Estimated by a model fitted to DFT

We ran surrogate r2SCAN+rVV10 on rhombohedral PdCoO2(01-12)/hexagonal molybdenum monocarbide (10-10) and found that its W_sep is 2.83 J/m2.

When tetragonal molybdenum disilicide (001)/triclinic calcium pyrovanadate (101) is calculated with surrogate r2SCAN+rVV10 (remark: this method failed a lab check: work of separation), the W_sep is 1.05 J/m2.

When hexagonal technetium(10-11)/body-centered tetragonal indium(101) is calculated with surrogate r2SCAN+rVV10, the W_sep is 3.12 J/m2.

We ran surrogate r2SCAN+rVV10 on anti-ThCr2Si2-type Gd2BiO2(001)/monoclinic Nb6C5(021) and found that its W_sep is 2.76 J/m2.

When tetragonal MnPd(110)/cubic thorium mononitride (100) is calculated with surrogate r2SCAN+rVV10, the W_sep is 2.2 J/m2.

When orthorhombic Pt3Ge2(001)/orthorhombic Cu2SnTe3(101) is calculated with surrogate r2SCAN+rVV10, the W_sep is 1.09 J/m2.

When P4/mmm MnPd(001) on F-43m LiAlGe(110) is calculated with surrogate r2SCAN+rVV10 (remark: this method failed a lab check: work of separation), the W_sep is 2.55 J/m2.

We ran surrogate r2SCAN+rVV10 on tetragonal Nb3Si2(100)/CsCl-type TmTl(100) and found that its W_sep is 3.06 J/m2.

We ran surrogate r2SCAN+rVV10 on rutile iridium oxide (100)/tetragonal barium molybdate (112) (remark: this method failed a lab check: work of separation) and found that its W_sep is 1.14 J/m2.

We ran surrogate r2SCAN+rVV10 on the lanthanum(111)/sodium oxide (110) (antifluorite type) interface (remark: this method failed a lab check: a work of adhesion's change between two substrates) and found that its W_sep is 1.49 J/m2.

We ran surrogate r2SCAN+rVV10 on rhombohedral trinickel diselenide (11-20)/CsCl-type HoHg(110) and found that its W_sep is 2.8 J/m2.

When cubic lithium sulfide (110)/tetragonal tin dioxide (110) is calculated with surrogate r2SCAN+rVV10, the W_sep is 0.85 J/m2.

When orthorhombic chrome carbide (001)/trigonal praseodymium oxysulfide (01-11) is calculated with surrogate r2SCAN+rVV10 (remark: this method failed a lab check: work of separation), the W_sep is 1.67 J/m2.

When orthorhombic SrGd2O4(001)/cubic SnF3(110) is calculated with surrogate r2SCAN+rVV10, the W_sep is 1.24 J/m2.

When rutile iridium oxide (110)/orthorhombic calcium bromide (110) is calculated with surrogate r2SCAN+rVV10 (remark: this method failed a lab check: work of separation), the W_sep is 1.03 J/m2.

When Cmcm LaRh(111) on P-31m Ta2N(11-2-1) is calculated with surrogate r2SCAN+rVV10, the W_sep is 2.91 J/m2.

We ran surrogate r2SCAN+rVV10 on tetragonal zirconium silicon sulfide (001)/orthorhombic zirconium monosilicide (001) and found that its W_sep is 1.34 J/m2.

When monoclinic tantalum trisulfide (10-2)/trigonal samarium oxysulfide (0001) is calculated with surrogate r2SCAN+rVV10 (remark: this method failed a lab check: work of separation), the W_sep is 0.42 J/m2.

We ran surrogate r2SCAN+rVV10 on CsCl-type NdZn(110)/monoclinic arsenic telluride (201) (remark: this method failed a lab check: work of separation) and found that its W_sep is 1.78 J/m2.

We ran surrogate r2SCAN+rVV10 on cubic cobalt aluminide (100)/tetragonal tantalum arsenide (001) and found that its W_sep is 5.77 J/m2.

We ran surrogate r2SCAN+rVV10 on orthorhombic titanium digermanide (010)/zinc-blende zinc telluride (110) (remark: this method failed a lab check: work of separation) and found that its W_sep is 0.75 J/m2.

When rhombohedral manganese titanate (0001)/chalcopyrite-type CuPN2(100) is calculated with surrogate r2SCAN+rVV10, the W_sep is 1.85 J/m2.

When hexagonal magnesium(0001)/tetragonal cadmium diarsenide (110) is calculated with surrogate r2SCAN+rVV10 (remark: this method failed a lab check: work of separation), the W_sep is 0.93 J/m2.

When rhombohedral nickel carbide (11-23)/hexagonal tantalum disulfide (0001) is calculated with surrogate r2SCAN+rVV10, the W_sep is 1.77 J/m2.

We ran surrogate r2SCAN+rVV10 on rhombohedral bismuth(0001)/hexagonal cadmium selenide (11-20) (remark: this method failed a lab check: work of separation) and found that its W_sep is 0.3 J/m2.

We ran surrogate r2SCAN+rVV10 on fcc aluminum(111)/orthorhombic Ag2BaSnS4(100) (remark: this method failed a lab check: work of separation) and found that its W_sep is 0.86 J/m2.

We ran surrogate r2SCAN+rVV10 on trigonal platinum diselenide (0001)/hexagonal Hf5Si3(10-10) and found that its W_sep is 2.32 J/m2.

When cubic LaZn(100)/cubic TiIr3(100) is calculated with surrogate r2SCAN+rVV10, the W_sep is 4.72 J/m2.

When Fm-3m La(111) on P-4m2 AlInP2(112) [zincblende (110)] is calculated with surrogate r2SCAN+rVV10 (remark: this method failed a lab check: work of separation), the W_sep is 2.13 J/m2.

When cubic yttrium antimonide (100)/bcc niobium(110) is calculated with surrogate r2SCAN+rVV10, the W_sep is 2.21 J/m2.

When orthorhombic Pd2B(010)/hexagonal Sc5Si3(10-10) is calculated with surrogate r2SCAN+rVV10, the W_sep is 3.71 J/m2.

We ran surrogate r2SCAN+rVV10 on cubic BaNbO3(110)/monoclinic Ni3Sn4(001) and found that its W_sep is 1.13 J/m2.